Q: What does ML-DFT (r2SCAN) give for Sr5Ir2O9 in #150?
A: The static relative permittivity is 15.0.

Q: What does ML-DFT (r2SCAN) give for Ti5Ga3C in P63/mcm?
A: The electrical resistivity at 300 K is 115 uOhm cm.

Task: estimate the ML-DFT (r2SCAN) result for SrGa2GePd2Se8 in #2.
Answer: ΔHf -0.76 eV atom⁻¹

Task: estimate the ML-r2SCAN+rVV10 with HSE06 band edges result for the monoclinic Ni3Sn4(001)/cubic LiCl(100) interface (remark: this method failed a lab check).
Answer: Schottky barrier Φn 3.82 eV